Estimates for ideal, clean interfaces

fcc Cu(110)/4H SiC(0001)A by surrogate r²SCAN+rVV10 (remark: this method failed a lab check: work of separation) => work of separation 3.7 J/m²
fluorite-type NiSi$_{2}$(110)/cubic NaCl(110) by surrogate r²SCAN+rVV10 (remark: this method failed a lab check: work of separation) => work of separation 0.47 J/m²
β′-TaRu(101)/L12 Ni$_{3}$Si(100) by surrogate r²SCAN+rVV10 => work of separation 5.17 J/m²
Ti(0001) deposited on zircon-structured YPO$_{4}$(100) by surrogate r²SCAN+rVV10 (remark: this method failed a lab check: a work of adhesion's change between two substrates) => work of separation 1.59 J/m²